Q: What does ML-HSEsol give for ZnSiAs2 [I-42d]?
A: The estimated bandgap is 1.7 eV.

Q: What does ML-r2SCAN meta-GGA give for ScNi on Si(001)?
A: The interfacial energy is -0.6 J/m².

Q: What does ML-r2SCAN meta-GGA give for tetragonal K4PdO4 [I4/m, No. 87]?
A: The mean linear CTE at 300 K is 24 ppm/°C.

Q: What does ML-PBEsol+U give for orthorhombic BaTa2O6 [Pbcn, No. 60] (remark: without LO-TO splitting)?
A: The highest Γ-point phonon frequency is 880 1/cm.

Q: What does ML-r²SCAN+rVV10 give for a monoclinic Bi2Te3(100) slab [C2/m, No. 12] (from the bulk band edges)?
A: The IP is 5.1 eV.

Task: estimate the ML-r²SCAN+rVV10 result for 1L-SnS contacted by NiTe2.
Answer: work of adhesion W_adh for rigid separation 0.4 J/m²

Task: estimate the ML-HSE06+SOC result for the interface of AlAs0.875P0.125 with Si, coherently strained to (001)-oriented Si (remark: this method failed a lab check).
Answer: conduction band offset (Si relative to AlAs0.875P0.125) -0.1 eV

Q: What does ML-HSE06 hybrid DFT give for the point defect V_O in rhombohedral Sr3MgTcO6 [R-3c, No. 167] (remark: further charges may be stable)?
A: The ε(1+/0) − Ev is 1.9 eV.

Task: estimate the ML-r2SCAN meta-GGA result for the (010) surface of MoO3 [P2/c].
Answer: IP 8.5 eV

Task: estimate the ML-r²SCAN+rVV10 with HSE06 band edges result for the MgO(100)/BaPdS2(010) interface.
Answer: valence band offset (MgO relative to BaPdS2) -1.9 eV

Task: estimate the ML-HSE06 hybrid DFT result for amorphous As88Al12 oxynitride with 28% N (remark: a learned potential made the glass).
Answer: estimated Eg (with band tails) 3.4 eV

Q: What does ML-r²SCAN+rVV10 with HSE06 band edges give for the FeSe2(101)/SrBi2Ta2O9(100) interface?
A: The valence band offset (FeSe2 relative to SrBi2Ta2O9) is 2.5 eV.